Surrogate-model predictions

compound & method & remark & interfacial cleavage energy [J m-2] \\
\hline
Ni(001) on B-ended ReB2(0001) (rhenium diboride structure) & ML-estimated r2SCAN+rVV10 & this method has passed no lab check, and failed one on pairs that react & 4.51 \\